Approximate values from a learned model for possibly hypothetical materials (not first-principles results):

| crystal | functional | grain-boundary segregation free energy ΔG_seg [eV] |
|---|---|---|
| O in Pt at 600 K | ML-r2SCAN | -0.52 |